A fitted model's guesses for real and hypothetical materials.

ML-HSE06 predicts that C2V2O7 (Fd-3m, #227) has an electronic permittivity of 4.30.
ML-r2SCAN+U and HSE06 predicts that CdCoP2O7 (P21, #4) has an electronic permittivity of 2.89.
ML-HSE06 predicts that Ag3RhHfO5 (Cmc21) has an electronic permittivity of 5.64.
ML-HSE06 gives Ra5V3O12F (P63/m) an electronic permittivity of 3.15.
ML-HSE06 gives CsKNpF6 (P-31c, #163) an electronic permittivity of 1.98.
ML-HSE06 predicts that W2MoSe3S3 (Cmc21, #36) has an electronic permittivity of 10.9.
ML-r2SCAN predicts that BaGa2PbS6 (P1, #1) has an electronic permittivity by r2SCAN of 6.09.
ML-r2SCAN gives TlYF6 (R-3) an electronic permittivity by r2SCAN of 2.32.
ML-r2SCAN and r2SCAN+rVV10 gives ordered Ba0.2Sr0.8Te (I4/mmm, #139) an electronic permittivity of 5.36.
ML-HSE06 predicts that Mg2(OH)3Br (P2, #3) has an electronic permittivity of 2.56.
ML-HSE06 predicts that FeGa2(AsO4)3 (C2, #5) has an electronic permittivity of 2.78.
ML-HSE06 predicts that In2Te2Se (Imm2, #44) has an electronic permittivity of 7.62.
ML-r2SCAN gives Ca2Mg(CO3)3 (P31c, #159) an electronic permittivity by r2SCAN of 2.61.
ML-HSE06 gives CsK2Sm(PO4)2 (P-3m1, #164) an electronic permittivity of 2.62.
ML-r2SCAN gives Tl2HgSe2 (Pbam, #55) an electronic permittivity by r2SCAN of 11.0.
ML-HSE06 gives HoOF (Pnma) an electronic permittivity of 3.14.
ML-r2SCAN predicts that P2H17C24Cl17O2 (P21, #4) has an electronic permittivity by r2SCAN of 2.69.
ML-r2SCAN predicts that SrLaYTe4 (R-3m, #166) has an electronic permittivity by r2SCAN of 6.73.
ML-HSE06, on the structure from r2SCAN+U gives V4NiSnO13 (C2/m, #12) an electronic permittivity of 4.00.
ML-HSE06, on the structure from r2SCAN+U predicts that Sr2W3O10 (C2/m, #12) has an electronic permittivity of 5.59.
ML-HSE06 predicts that Cs3Tl2I9 (R-3c) has an electronic permittivity of 4.68.
ML-r2SCAN gives Sr6Ca2Cr3N11 (C2) an electronic permittivity of 6.44.
ML-r2SCAN and r2SCAN+rVV10 predicts that Ba2OBr2 (Ibam) has an electronic permittivity of 3.31.
ML-r2SCAN gives BaO (Fm-3m) an electronic permittivity of 4.00.